Surrogate-model predictions

cubic NbC(100)/tetragonal PdHg(110) interface by ML-predicted r²SCAN+rVV10 -> work of separation 1.55 J/m^2
hexagonal Na<sub>3</sub>Sb(10-10)/monoclinic HfSe<sub>3</sub>(001) interface by ML-predicted r²SCAN+rVV10 -> work of separation 0.47 J/m^2